Crystal, Symmetry, Case, Method, Remark, Result
Ba2 Bi2 O2 Se3, C2/m, -, ML-r2SCAN and r2SCAN+rVV10, -, electronic contribution to the dielectric constant 8
H6 Rb2 Sn1(311) surface, Fm-3m, -, ML-r2SCAN meta-GGA, -, ionization energy 4.5 eV
LaO1.71Zn0.19/SiGe gate stack, -, -, ML-r2SCAN with hybrid band edges, a learned potential made the glass; this method failed a lab check, electron tunneling barrier 2.1 eV
Mg4 O9 Sb2(10-10) surface, P-3c1, from the bulk band edges, ML-r2SCAN meta-GGA, -, ionization energy 6.7 eV
Im-3m Fe(110) on Pnma Ba3GeO(010), -, -, ML-r2SCAN+rVV10 with HSE06 band edges, this method failed a lab check, Φ_Bn 0.7 eV
Ga3 Na3 O11 V2, P21/c, "Vac_Ga⁰ defect, Ga-rich", ML-r2SCAN meta-GGA, -, formation enthalpy 8.3 eV
tungsten monoboride/InAlAs2 (110) interface, -, -, ML-r2SCAN meta-GGA, -, specific interfacial energy 1.9 J/m2
Pb2CrSO6, P-1, -, ML-HSE06 hybrid DFT, -, estimated band gap 3.2 eV
amorphous indium tin oxide (In0.55Sn0.45O1.725), -, -, ML-r2SCAN+rVV10, a learned potential made the glass, ΔE_f -1.8 eV per atom
Al8Bi2Sb2As7, P3m1, -, ML-GW (G0W0 from HSE06), -, estimated band gap 0.7 eV
Na13TlBr4Cl10, P1, -, ML-DD-r2SCANH with spin-orbit coupling, -, estimated band gap 6.0 eV
zirconia with a crystalline Rh3W overlayer, -, -, ML-r2SCAN meta-GGA, a learned potential made the glass, work of separation with slabs frozen at the interface geometry 2.2 J/m2
hafnium tritelluride (001)/Ir3Si4 (100) interface, -, -, ML-r2SCAN+rVV10, this method failed a lab check, work of separation W_sep 1.1 J/m2
F12 In2 Na3 O6 Os3, P3m1, -, ML-r2SCAN meta-GGA, -, ΔH_f -2.1 eV per atom
As2 Ba2 Zn1(001) surface, Ibam, -, ML-r2SCAN+rVV10, -, ionization energy 2.8 eV
ScPd3/In2AsP (110) interface, -, -, ML-r2SCAN meta-GGA, -, specific interfacial energy 0.3 J/m2